| Compound | Symmetry | Case | Functional | Remark | E(−/0) - E$_{VBM}$ [eV] |
|---|---|---|---|---|---|
| Sr$_2$Ni$_2$O$_2$SeS | P3m1 | substitutional nitrogen on the selenium site | ML-r2SCAN with HSE06 band edges | further charges may be stable | 1.15 |
| AsS | Pbcn | substitutional hydrogen on the sulfur site | ML-r2SCAN+rVV10 with HSE06 band edges | further charges may be stable | 0.60 |